Surrogate-model predictions

surrogate r2SCAN run on cubic BN, vacancy-assisted Be on B sites (with V_B) [-4] finished: kinetic barrier to long-range diffusion = 2.91 eV
surrogate r2SCAN run on ZrO2, interstitial Si atoms with charge +2, monoclinic finished: diffusion barrier = 2.65 eV